Properties predicted by machine learning for possibly hypothetical materials (not first-principles results):

We ran ML-DFT (r2SCAN) on trigonal SrTiGe2Ga2 (P-3m1, no. 164) and found that its C12 is 51 GPa.

When rhombohedral LaIn4RuS8 (R3m, no. 160) is calculated with ML-r2SCAN+rVV10, the lowest volume plasmon energy E_p is 16.1 eV.